crystal; symmetry; functional; remark; top optical phonon [cm-1]
As₄CaZn₅; P3̄m1, #164; ML-r2SCAN; without LO-TO splitting; 240
Ca2GeO4; R-3; ML-r2SCAN; without LO-TO splitting; 792
HfN₅Y₄; P3̄m1, #164; ML-r2SCAN; without LO-TO splitting; 586
CrLaO₆SrTc; P2₁, #4; ML-r2SCAN+U; without LO-TO splitting; 759
B₆Ba₂O₁₁; P1̄, #2; ML-r2SCAN+rVV10; without LO-TO splitting; 1557
MgNaO₆ScW; R3, #146; ML-r2SCAN; without LO-TO splitting; 856
MnO₄Pb₂; P4̄2₁c, #114; ML-r2SCAN+U; without LO-TO splitting; 661
B₂C₄Mg₃N₁₀; P31m, #157; ML-r2SCAN; without LO-TO splitting; 2467
AgGaS2; P-4m2; ML-r2SCAN+rVV10; without LO-TO splitting; 371
Ca₂MoNbO₆; C2/m, #12; ML-r2SCAN+U; without LO-TO splitting; 779
LiYW2O8; P2/c; ML-r2SCAN; without LO-TO splitting; 926
NRuY₃; Cmcm, #63; ML-r2SCAN; without LO-TO splitting; 412
Ga₃HgLaSe₇; P2₁, #4; ML-r2SCAN; without LO-TO splitting; 279
F₆MgW; R3̄, #148; ML-r2SCAN+U; without LO-TO splitting; 653
Ti2VB6; P6/mmm; ML-r2SCAN; without LO-TO splitting; 887
GdLuInAlO6; P21; ML-HSE06; without LO-TO splitting; 702